Estimated by a model fitted to DFT

| crystal | space group | case | method | remark | result |
|---|---|---|---|---|---|
| wurtzite AlN | P63mc, No. 186 | scandium–niobium complex (ScAl–NbAl) | ML-predicted DFT-HSE06 | - | association energy (isolated defects minus complex) for neutral pair from neutral constituents 0.31 eV |
| polar orthorhombic HfO2 | - | phosphorus–vacancy pair moving on the oxygen sublattice, singly negative | ML-predicted DFT-r2SCAN | - | migration barrier 2.84 eV |
| fcc Al | - | potassium–vacancy pair moving on the aluminum sublattice | surrogate DFT-r2SCAN | - | migration barrier 1.33 eV |
| molybdenite (MoS2) | P63/mmc, No. 194 | niobium–fluorine complex (NbMo–FS) | ML-estimated DFT-HSE06 | - | association energy (isolated defects minus complex) for (F(S)-Nb(Mo))⁻ from F(S)⁰ + Nb(Mo)⁻ 0.27 eV |
| wurtzite GaN | P63mc | Cl on N's site next to Ge on Ga's site | ML-estimated DFT-HSE06 | shallow levels aren't counted | (3+/+) level's depth below the conduction band minimum 1.11 eV |
| 4H-SiC | - | iodine–vacancy pair moving on the carbon sublattice, singly negative | surrogate DFT-r2SCAN | - | migration barrier 4.84 eV |
| C | Fd-3m, No. 227 | copper–phosphorus complex (Cu(i)–P(C)) | ML-predicted DFT-HSE06 | - | association energy (isolated defects minus complex) for neutral pair from neutral constituents 2.23 eV |
| α-quartz SiO2 | P3221 | Be on Si's site next to Mg on Si's site | ML-estimated DFT-HSE06 | - | association energy (isolated defects minus complex) for (Be(Si)-Mg(Si))⁺ from Be(Si)⁰ + Mg(Si)⁺ 2.66 eV |
| antiferrodistortive SrTiO3 | - | strontium–sulfur complex (Sr(i)–S(O)) | surrogate DFT-HSE06 | - | association energy (isolated defects minus complex) for (S(O)-Sr(i))⁶⁺ from S(O)⁴⁺ + Sr(i)²⁺ -0.34 eV |
| β-Si3N4 | P63/m | Li on Si's site next to interstitial C | ML-estimated DFT-HSE06 | shallow levels aren't counted | (3-/5-) level relative to the valence band maximum 5.34 eV |
| alpha-SnO | P4/nmm, No. 129 | lithium–phosphorus complex (Li(i)–P(Sn)) | ML-predicted DFT-HSE06 | - | association energy (isolated defects minus complex) for (P(Sn)-Li(i))⁰ from P(Sn)⁻ + Li(i)⁺ 0.73 eV |
| zinc blende InP | F-43m, No. 216 | vacancy–tellurium complex (VP–TeP) | ML-DFT-HSE06 | shallow levels aren't counted | (2+/0) level's depth below the conduction band minimum 0.54 eV |